Estimates, from a fitted model

For each compound: ML-estimated band gap [electronvolts]; ML-estimated melting point T_m [K]; ML-estimated formation enthalpy [eV atom⁻¹]
Co3Hf3FeAs4O20: 2.84 1600 -2.2
Rb2Ag3Sb3S7: 2.08 790 -0.51
Ca2CCl2O3: 6.29 1100 -2.6
CdNi3O4 (Pm-3n): 1.84 1700 -1.2
RbZn4Ga5Te12: 1.65 1100 -0.55
CdBiIO2: 2.57 1100 -1.1
Sm0.1Nd1.9Zn2SiO7: 4.79 1700 -3.0
tetragonal Ce8Sb1.94V0.06S15 (I41cd): 2.00 1700 -2.0